ML-r2SCAN+rVV10 predicts that single-layer PdS₂ supported on Zn(10-10) has an unrelaxed work of separation W_sep of 0.4 J/m².

ML-r2SCAN+rVV10 with HSE06 band edges predicts that single-layer WSi₂N₄ supported on TaN(100) (remark: this method failed a lab check) has an n-type barrier height of 0.1 eV.

an ML model of a dielectric-dependent hybrid + SOC predicts that the β-AlGaO₃/β-AlGa₀.₇₅In₀.₂₅O₃ heterojunction, pseudomorphic on β-Al₀.₂₅Ga₁.₇₅O₃(010) (remark: this method failed a lab check) has a conduction band discontinuity ΔEc (positive if higher in β-AlIn₀.₂₅Ga₀.₇₅O₃) of -0.5 eV.

ML-r2SCAN predicts that a dilute Pt impurity in α-aluminium has an enthalpy of solution from the pure element of -2.1 eV.

ML-r2SCAN+U gives the triclinic CaCdNi(PO₄)₂(001) surface (P-1) (from the bulk band edges) a valence band maximum below the vacuum level of 6.9 eV.

ML-r2SCAN with HSE06 band edges predicts that MoP on a BeTe(110) substrate (remark: this method failed a lab check) has an n-type barrier height of 1.8 eV.

ML-r2SCAN+rVV10 with HSE06 band edges predicts that a Sm dopant on a Cd site in rhombohedral Cd₄ZnTe₅ (cadmium zinc telluride) (R3m) (at the chemical potential limit most favorable to the defect) (remark: further charges may be stable) has a formation energy with the Fermi level at midgap of 1.1 eV.

ML-r2SCAN gives amorphous 73SiO₂-27MgO (mol%) (remark: a learned potential made the glass) a per-atom formation energy of -2.9 eV per atom.

ML-r2SCAN+rVV10 predicts that monoclinic In₄As₂Se₃ (C2) has a predicted E_gap of 0.7 eV.

ML-r2SCAN+D4 gives Ti3Cr2Ni17Te12 (Pmm2) a ΔEf of -0.3 eV per atom.

ML-r2SCAN predicts that a (100) slab of orthorhombic La₄Ni₂Rh intermetallic (Fdd2) has a work function of 2.6 eV.

ML-r2SCAN predicts that a (100) slab of orthorhombic Rh₂Mo₃O₁₂ (rhodium molybdenum oxide) (Cmm2) has an O adsorption energy (r2SCAN) of 2.6 eV.

ML-r2SCAN predicts that a neutral missing O atom in cubic LaCu₃O₄ (lanthanum copper oxide) (Pm-3n) (O-rich limit) has a defect formation enthalpy ΔHf of 2.9 eV.

ML-r2SCAN+rVV10 predicts that amorphous Hf66Ta28Ni6 oxide (remark: a learned potential made the glass) has a density of 8.9 g/cc.

ML-HSE06 predicts that the tetragonal Rb₂TeCl₄(103) surface (I4/mmm) (from the bulk band edges) has a valence band maximum below the vacuum level of 6.0 eV.

ML-r2SCAN with HSE06 band edges gives a Sn dopant on an In site in Ruddlesden–Popper BaLa₂In₂O₇ (at the chemical potential limit most favorable to the defect) (remark: further charges may be stable) a formation energy with the Fermi level at midgap of -0.4 eV.

ML-r2SCAN predicts that hexagonal Cs₃Ga₂F₉ (cesium gallium fluoride) (P6₃/mmc) (T/K = 300) has a kL (no isotope scattering) of 0.8 W/(m K).

ML-r2SCAN+rVV10 predicts that cubic GaP(111)B with a cubic GaAs(111)B overlayer, coincidence cell 2 (remark: this method failed a lab check) has a work of separation W_sep of 2.6 J/m².

ML-r2SCAN predicts that monoclinic RbAg₃S₂ (rubidium silver sulfide) (Pm) has a shear modulus G of 11 GPa.

ML-r2SCAN predicts that the InCa–a-HfO₂ interface, interfacial oxygen 4.5 nm⁻² (remark: a learned potential made the glass) has an unrelaxed work of separation of 3.1 J/m².

ML-r2SCAN+rVV10 gives the orthorhombic CsNbWO₅F₂(001) surface (Pmn2₁) a specific surface energy of 0.4 J/m².

ML-r2SCAN with HSE06's shift gives amorphous Si49Sr44Mg7 oxide (remark: a learned potential made the glass; this method failed a lab check) a predicted optical gap E_opt from Tauc extrapolation of 5.9 eV.

ML-HSE06 + SOC gives the In₀.₁₂₅Al₀.₆₈₇₅Ga₀.₁₈₇₅N/Ga₀.₅Al₀.₅N heterojunction, pseudomorphic on AlN(0001) (remark: this method failed a lab check) a conduction band discontinuity ΔEc (positive if higher in Al₀.₅Ga₀.₅N) of 0.3 eV.

ML-r2SCAN with HSE06's shift gives amorphous Hf91Zr9 oxynitride with 40% N (remark: a learned potential made the glass; this method failed a lab check) a predicted optical gap E_opt from Tauc extrapolation of 3.4 eV.